# Learned estimates of DFT results for real and hypothetical materials (not first-principles results)

ML-r²SCAN run on Ba2In2Ga (C2/m) finished: predicted band gap = 0.0 eV
ML-r2SCAN+U+rVV10 run on Cs3KCaCl6 (Pnma) finished: predicted band gap = 5.6 eV